Predictions of a model fitted to DFT for known or invented materials (not first-principles results):

Al1 Ge1 La1 O8 Sr3 (Pc) / ML-DFT-r2SCAN / shear modulus: 50 GPa
Ca1 F3 La1 O4 W1 (Cc) / ML-DFT-r2SCAN / shear modulus: 39.7 GPa
ML GaTe in contact with MoSi2(110) / ML-r²SCAN+rVV10 / unrelaxed work of separation: 0.81 J/m²
Cu7 Ga7 O14 Se3 Y2 (I-42d) / ML-DFT-r2SCAN / electronic permittivity by r2SCAN: 5.66